Properties predicted by machine learning for known or invented materials:

At the ML-r2SCAN+rVV10 level, the single-layer WSSe (Se side down)/Ir(111) interface shows an unrelaxed work of adhesion of 0.98 J m-2.